{"compound": "hexagonal Sr5ZrNbO9", "space_group": "No. 187", "method": "ML-DFT (r2SCAN)", "product of bulk resistivity and mean free path (ρ0λ) along the optimal axis [×10⁻¹⁶ Ω m²]": 111}
{"compound": "tetragonal Y5Cu3", "space_group": "No. 140", "method": "ML-DFT (r2SCAN)", "product of bulk resistivity and mean free path (ρ0λ) along the optimal axis [×10⁻¹⁶ Ω m²]": 22.7}